{"formula": "amorphous Mg70Ti30", "xc": "ML-r2SCAN", "remark": "a learned potential made the glass", "volumetric mass density [g/cm^3]": 2.5}
{"formula": "AlxGa1−xSb (x = 0.0625)–In0.4375Ga0.5625As0.375Sb0.625 heterointerface, pseudomorphic on GaSb(110)", "xc": "ML-HSE06 + spin-orbit coupling", "remark": "this method failed a lab check", "valence band discontinuity ΔEv (positive if higher in Al0.0625Ga0.9375Sb) [eV]": 0.1}
{"formula": "NiRh4Si2", "sg": "R-3m", "xc": "ML-PBEsol", "E_f [eV per atom]": -0.6}
{"formula": "β-Al0.5In0.25Ga1.25O3–β-(AlxGa1−x)2O3 (x = 0.375) heterointerface, pseudomorphic on β-Al0.5Ga1.5O3(010)", "xc": "an ML model of a dielectric-dependent hybrid + spin-orbit coupling", "remark": "this method failed a lab check", "valence band discontinuity ΔEv (positive if higher in β-Al0.5In0.25Ga1.25O3) [eV]": 0.1}
{"formula": "bilayer NbRuTe4", "xc": "ML-r2SCAN+rVV10", "remark": "this method failed a lab check", "work of separation [J/m2]": 0.37}
{"formula": "Zr(0001) on top of SrO(001)", "xc": "ML-r2SCAN+rVV10", "remark": "this method failed a lab check", "work of separation [J/m2]": 1.3}
{"formula": "Ir2RhCo", "sg": "I-4m2", "xc": "ML-r2SCAN", "estimated electronic band gap [eV]": 0.0}
{"formula": "CeLi8Se6", "sg": "R-3", "xc": "ML-r2SCAN, quasi-harmonic to first order", "average linear CTE at 300 K (r2SCAN) [×10⁻⁶ K⁻¹]": 23}
{"formula": "CaSi3B2TeO12", "sg": "P-4", "xc": "ML-r2SCAN", "effective mass of electrons [mₑ]": 4}
{"formula": "amorphous SiO2/HfO2 with an oxide layer of 50% Ac and 50% V", "xc": "ML-r2SCAN", "remark": "a learned potential made the glass; this method failed a lab check; the HfO2 is largely crystalline", "Vt shift [V]": -0.41}
{"formula": "Y2NaKSi2S8", "sg": "P21", "xc": "ML-r2SCAN+rVV10", "incompressibility [GPa]": 34}
{"formula": "Au(111)/1L-PtTe2", "xc": "ML-r2SCAN+rVV10", "rigid work of separation [J/m2]": 0.9}
{"formula": "GaAs/AlAs0.6875Sb0.3125 on In0.0625Al0.4375Ga0.5As0.5Sb0.5(001)", "xc": "ML-HSE06 + spin-orbit coupling", "remark": "this method failed a lab check", "valence band discontinuity ΔEv (positive if higher in GaAs) [eV]": 0.3}
{"formula": "Ca/GaN(10-10) metal-semiconductor junction", "xc": "ML-r2SCAN with HSE06 band edges", "remark": "this method failed a lab check", "φBn [eV]": 1.1}
{"formula": "Sb(0001) on top of Ti-terminated CaTiO3(010)", "xc": "ML-r2SCAN+rVV10", "remark": "this method failed a lab check", "work of separation [J/m2]": 0.4}
{"formula": "a-Hf0.84Al0.11B0.05O1.92", "xc": "ML-r2SCAN+rVV10", "remark": "a learned potential made the glass", "Young's modulus of elasticity [GPa]": 149}
{"formula": "kesterite-type Cu2ZnGeTe4(001)/hexagonal WSe2(0001)", "xc": "ML-r2SCAN+rVV10 with HSE06 band edges", "valence band discontinuity ΔEv (positive if higher in Cu2ZnGeTe4) [eV]": 0.4}
{"formula": "Zr", "sg": "P63/mmc", "case": "dilute-limit Mg incorporation", "xc": "ML-r2SCAN", "solution energy relative to the elemental solute [eV]": 0.2}
{"formula": "BiTa2S7", "sg": "P21/m", "xc": "ML-r2SCAN+rVV10", "remark": "without LO-TO splitting", "maximum zone-center phonon frequency (no LO-TO splitting) [cm⁻¹]": 463}
{"formula": "a-Si0.92P0.04Sc0.04O2", "xc": "ML-r2SCAN with HSE06's shift", "remark": "a learned potential made the glass; this method failed a lab check", "estimated optical band gap Eg from the Tauc plot [eV]": 7.1}
{"formula": "Zr2MgN", "sg": "P63/mmc", "xc": "ML-r2SCAN", "incompressibility [GPa]": 106}
{"formula": "GaCuSiTe2Se2", "sg": "C2", "xc": "ML-r2SCAN+rVV10", "estimated electronic band gap [eV]": 1.1}
{"formula": "GaIn2Li3Se6", "sg": "Cm", "xc": "ML-r2SCAN", "isotropic average of the lattice thermal conductivity tensor at 300 K without isotopic disorder (phonon Boltzmann equation, r2SCAN meta-GGA) [W/(m·K)]": 4}
{"formula": "ZnAu2Hf", "sg": "Fm-3m", "xc": "ML-r2SCAN", "remark": "without LO-TO splitting", "maximum zone-center phonon frequency (no LO-TO splitting) [cm⁻¹]": 144}